A fitted model's guesses.

[ML-r2SCAN] TePdGa2Ge in I4mm: predicted band gap = 0.00 eV
[ML-PBEsol] Ta5Te4 in I4/m, (310) surface: E_vac − EF = 3.85 eV
[ML-RPBE] Ca3Pt2O8 in R-3m, (0001) surface: RPBE adsorption energy of C = 3.59 eV
[ML-r2SCAN] Zr33Ti32Fe32Ni3 metallic glass (remark: a learned potential made the glass; the modulus is about 15% above a fully relaxed glass's): E = 82 GPa
[ML-r2SCAN] SrIrAl2Ge in P4/mmm: plasma frequency = 3.43 eV
[ML-r2SCAN with HSE06's shift] amorphous Al54Sr25Lu21 oxide (remark: a learned potential made the glass; this method failed a lab check): predicted optical band gap (Tauc) = 5.23 eV
[ML-r2SCAN] CuGa3Se5 in P1: incompressibility = 44.9 GPa
[ML-r2SCAN] amorphous 70.1SiO2-25.3Al2O3-4.5La2O3 (mol%) (remark: a learned potential made the glass): predicted band gap (tail states included) = 4.32 eV
[ML-r2SCAN with hybrid band edges] a-Be0.6Hf0.4O1.4/WS2 monolayer heterojunction (remark: a learned potential made the glass; this method failed a lab check): CBO (Be0.6Hf0.4O1.4 relative to WS2) = 2.54 eV
[ML-r2SCAN+rVV10] 2L-MoCoSeO6 (remark: this method failed a lab check): work of adhesion = 0.492 J m⁻²
[ML-r2SCAN] amorphous Zn56In31Sn13 oxide (remark: a learned potential made the glass): DC dielectric constant = 14.6
[ML-r2SCAN+rVV10] amorphous Ga9Ge7In65S19 (remark: a learned potential made the glass): gravimetric density = 5.92 g/cm^3
[ML-r2SCAN+rVV10] C14H14Mn2N2O16Cr2 in P-1: modulus of rigidity = 13.2 GPa
[ML-r2SCAN] amorphous Cu55Ca21P13Ni11 (remark: a learned potential made the glass): gravimetric density = 5.61 g/cm^3
[ML-r2SCAN+rVV10 with HSE06 band edges] monolayer ZrSe3 on Ag(111) (remark: this method failed a lab check): Schottky barrier to the conduction band = 0.32 eV
[ML-r2SCAN+rVV10] a-Ge20Sb15Se65 (remark: a learned potential made the glass): E = 16.1 GPa